Estimated by a model fitted to DFT

crystal; functional; remark; interface separation energy [J/m^2]
I4/mcm Co2B(101) on Pm-3m MgAu(111); ML-estimated r²SCAN+rVV10; -; 2.65
Ho (0001) on top of TiGa₃ (112); ML-estimated r²SCAN+rVV10; -; 2.79
P63/mmc PdTe(10-10) on P63/mmc Hf3Al3C5(0001); ML-estimated r²SCAN+rVV10; -; 2.14
SrPd₂ (111) on top of PbO (100); ML-estimated r²SCAN+rVV10; this method failed a lab check: work of separation; 0.88
MgH₂ (100) on top of RbLaS₂ (101̄4); ML-estimated r²SCAN+rVV10; -; 0.59
K₃AuO (110) on top of Ag₂BaSnSe₄ (001); ML-estimated r²SCAN+rVV10; -; 0.37
Pm-3n Nb3Ge(100) on C2/c LuNbO4(010); ML-estimated r²SCAN+rVV10; this method failed a lab check: work of separation; 1.67
In (110) on top of HfSi₂ (001); ML-estimated r²SCAN+rVV10; -; 1.45